Crystal & Symmetry & System & Functional & Result \\
\hline
GaFeO$_3$ (gallium iron oxide) & Pna2$_1$ & (010) surface & an ML model of the study of adsorption in HSE06+D4 (starting from r2SCAN+rVV10's structures) & adsorption energy of S by HSE06+D4 0.13 eV \\
La5Zn2Sn & I4/mcm & (101) surface & ML-RPBE & adsorption energy of CO by RPBE -2.18 eV \\